Neural-network predictions (not first-principles results):

monoclinic Al₃RbF₈ in No. 10
functional: ML-r2SCAN+rVV10
heat of formation: -3.54 eV per atom